Properties predicted by machine learning for materials that may not exist:

ML-r²SCAN+U and HSE06 run on TiMnSn2O6 in R3, rhombohedral finished: electronic dielectric constant = 5.12
ML-RPBE run on (010) TaGeMo2P3 surface in Cmcm, orthorhombic finished: adsorption energy of CO calculated with the RPBE functional = -0.83 eV